| formula | symmetry | functional | elastic constant (C13) [GPa] |
|---|---|---|---|
| ScCo4Al5 | P4/mmm | ML-DFT-r2SCAN | 87 |
| C6H4N3CsO3S | P21/c | ML-r2SCAN+rVV10 | 12 |
| Ca4Cu3Mg | Pmm2 | ML-DFT-r2SCAN | 24 |
| Pd3Sb2Te2 | R-3m | ML-DFT-r2SCAN | 52 |
| Cs2NiCl4 | P4/mmm | ML-r2SCAN+rVV10 | 8 |
| V4Mn5Ga | P4/mmm | ML-DFT-r2SCAN | 51 |
| Ta4Nb5Ni | P4/mmm | ML-DFT-r2SCAN | 150 |
| Ca2SRuO6 | P-1 | ML-r2SCAN+U | 92 |
| Pr2Cu2O5 | C2/m | ML-DFT-r2SCAN | 89 |
| LaSc2As3 | P-3m1 | ML-r2SCAN+rVV10 | 58 |
| AgZn7Ga4 | P-3m1 | ML-DFT-r2SCAN | 60 |
| Gd2Si7 | Cmmm | ML-DFT-r2SCAN | 59 |
| Ti2ZnC | R-3m | ML-DFT-r2SCAN | 55 |
| Ca2ScTaN4 | P2/m | ML-DFT-r2SCAN | 78 |
| ZrMoSi2Se2 | P4mm | ML-DFT-r2SCAN | 27 |
| ZnRhNi6 | P4/mmm | ML-DFT-r2SCAN | 167 |
| MgPd2Ni | P4/mmm | ML-DFT-r2SCAN | 123 |
| La2Sn17 | R3m | ML-DFT-r2SCAN | 30 |
| Th4InZnN2 | P-6m2 | ML-DFT-r2SCAN | 69 |
| Pt5B2P | I4/mcm | ML-DFT-r2SCAN | 176 |
| La2CuCoO6 | R-3 | ML-DFT-r2SCAN | 125 |
| Ba2Cu2HfS5 | C2/m | ML-DFT-r2SCAN | 37 |
| SrCoCuSi2 | I-4m2 | ML-DFT-r2SCAN | 51 |
| Ce2Zn3SnPt4 | C2/m | ML-DFT-r2SCAN | 102 |
| IrPd4Pt4 | I4/mmm | ML-DFT-r2SCAN | 201 |
| NaCa4Cd2Ga9Rh3 | R3m | ML-DFT-r2SCAN | 40 |
| MgNiAu6 | C2/m | ML-DFT-r2SCAN | 118 |
| CaTaMn2NO6 | I4/mmm | ML-DFT-r2SCAN | 89 |
| PbPu2O5(SeO3)2 | P-1 | ML-r2SCAN+rVV10 | 30 |
| Ca4Pd5Pt5Au10 | P3 | ML-DFT-r2SCAN | 101 |
| W4MoMn5 | P4/mmm | ML-DFT-r2SCAN | 153 |
| ZnIr3 | Pnma | ML-DFT-r2SCAN | 191 |